Estimates, from a fitted model

For each compound: ML-estimated band gap energy [eV]; ML-estimated enthalpy of formation from the elements [eV/at.]
Tl₂Se₀.₀₆Te₀.₉₄I₆: 1.43 -0.35
Se₂AgSb₀.₀₄As₀.₉₆: 1.22 -0.13
FLi₀.₀₆Na₀.₉₄: 10.90 -2.99
Rb₃Eu₃H₂I₂Br₉: 3.05 -1.84
Na2AgAsS3: 2.30 -0.69
LaFeGe₂O₇: 2.71 -2.36
Na₆AsSe₅Br: 2.06 -1.07
Nb₂Pt₃S₈: 1.18 -0.74
Ba₃ScSe₄Cl: 2.67 -2.32
KSc(IO₃)₄: 4.35 -1.01
CoSb₂Se: 0.38 -0.29
MgMo₀.₉₆W₀.₀₄N₂: 1.68 -1.02
Sc₃GaS₆ [Cmc2₁, orthorhombic]: 2.34 -1.86
K₂AgSn₀.₉₅Si₀.₀₅Se₄: 1.81 -0.79
Pb₀.₈Sn₀.₂Cl₂: 4.00 -1.21
TlPS₂: 2.41 -0.33
As₀.₀₁Ni₃O₈P₁.₉₉: 4.76 -2.00
BaZnS₂ [Pmc2₁, orthorhombic]: 3.36 -1.72
ordered Te₀.₅S₀.₅Mg: 3.62 -1.37
RbZrAg₃Se₃S: 1.83 -0.87
RbTb₉Se₁₈Cd₄: 1.90 -1.73
Li₂HfHgTe₄: 1.18 -0.78
YAgPbS₃: 1.80 -1.20
Be₂ZnCd₂Te₅: 2.43 -0.48